| formula | space group | theory | result |
|---|---|---|---|
| Ag4MgF8 | C2/m | ML-r2SCAN+U | C13 34 GPa |
| Fd-3m Lu2Sn2O7(110) on I-43d Sc4C3(110) | - | ML-r2SCAN+rVV10 with HSE06 band edges | CBO (film − the substrate) -0.33 eV |